Values estimated by a neural network for materials that may not exist (not calculations)

Zr5RuSb3 in P63/mcm was studied in ML-DFT (r2SCAN), where its bulk modulus B equals 121 GPa.